ML-r²SCAN gives a neutral Ni-site vacancy (V_Ni) in Ni-Ir-Zn compound Ni₅IrZn₄ (No. 123) (Ni-rich) a ΔEf of 0.8 eV.

ML-HSE06 predicts that Ba₄GaTc₆Mo₂O₂₅ (No. 6) has an estimated VBM–CBM gap of 0.9 eV.

ML-r2SCAN+U and HSE06 predicts that Ta₂V₂ZnNiPtO₁₄ (No. 164) has an optical dielectric constant of 4.9.

ML-r²SCAN gives U₃Co₇B₂ (uranium cobalt boride) (No. 6) a shear modulus of elasticity of 80 GPa.

ML-r2SCAN with hybrid band edges gives an a-HfTiO₄/Si gate stack (remark: a learned potential made the glass; this method failed a lab check) an electron barrier from Si into HfTiO₄ of 0.5 eV.

ML-r²SCAN gives KPuHg₃Br₇ (potassium plutonium mercury bromide) (No. 8) an effective mass of electrons of 23 m₀.

ML-r2SCAN+rVV10 predicts that a CuZn(110)/Ti-terminated Ti₅Si₃(0001) stack (remark: this method failed a lab check) has a work of separation of 3.0 J/m².

ML-r2SCAN with HSE06 band edges gives Si on the Al site (Si_Al) in Sr₃Al₃Ge₂SbO₁₄ (No. 150) (in the growth that favours it most) (remark: further charges may be stable) a defect formation energy at mid-gap of -0.3 eV.

ML-r2SCAN+U predicts that La3MoO7 (P63/mmc) has a hole effective mass mh* of 6 m₀.

ML-r²SCAN gives a neutral Fe-site vacancy (V_Fe) in Ag₂Fe₂TiSe₆ (silver iron titanium selenide) (No. 1) (Fe-rich) a ΔEf of 1.9 eV.

ML-r²SCAN predicts that CoAlSi (P21/m) has a Drude plasma energy ħΩ_p of 4.2 eV.

ML-r²SCAN predicts that CeNp2O7 (R-3m) has an effective mass of electrons of 8 m₀.

ML-r²SCAN predicts that Rb3MnI5 (I4/mcm) has an effective mass of electrons of 7 m₀.

ML-r2SCAN with hybrid band edges predicts that an a-Hf₀.₆Si₀.₄O₂/InAlAs₂ gate stack (remark: a learned potential made the glass; this method failed a lab check) has an electron barrier from InAlAs₂ into Hf₀.₆Si₀.₄O₂ of 2.3 eV.

ML-r2SCAN+U gives Nd₂Cu₂Sb₂O₇ (No. 12) (remark: 4f levels left out) an estimated VBM–CBM gap of 1.1 eV.

ML-r2SCAN+rVV10 predicts that the monolayer WS₂/CuZn(110) interface has an unrelaxed separation energy per unit area of 0.5 J/m².